At the ML-r2SCAN with hybrid band edges level, amorphous Sm2Te3 on monolayer MoTe2 (remark: a learned potential made the glass; this method failed a lab check; 4f levels left out) shows an electron barrier height of 1.2 eV.

According to ML-r2SCAN, a-SiO2/YO_x/a-HfO2 (3.6×10¹⁴ Y atoms/cm² in the interlayer) (remark: a learned potential made the glass; this method failed a lab check; the HfO2 is largely crystalline) has a ΔVT of -0.39 V.

According to ML-HSE06+SOC, the Al0.125Ga0.875As0.8125P0.1875–GaAs heterointerface grown on Al0.8125Ga0.1875As(001) (remark: this method failed a lab check) has a valence band offset (Al0.125Ga0.875As0.8125P0.1875 relative to GaAs) of -0.1 eV.

At the ML-r2SCAN level, the (0001) face of trigonal AlTaO4 (aluminum tantalate) (space group No. 152) shows an ionisation energy of 8.0 eV.

According to ML-HSE06+SOC, the GaSb–CdSe0.875S0.125 heterointerface grown on GaAs0.3125Sb0.6875(110) (remark: this method failed a lab check) has a conduction band offset (CdS0.125Se0.875 relative to GaSb) of -0.8 eV.

At the ML-r2SCANh level, HgSr15Nb8N24 (space group P1) shows a formation enthalpy of -1.2 eV/atom.

According to ML-r2SCAN with HSE06 band edges, Sc3FeC4 deposited on AlN(000-1) (remark: this method failed a lab check) has a Schottky barrier to the conduction band of 1.8 eV.

According to ML-r2SCAN, trigonal MgCdSeS (space group No. 156) has a r2SCAN-BTE orientationally averaged lattice thermal conductivity at 300 K in the isotopically pure limit of 10 W/m·K.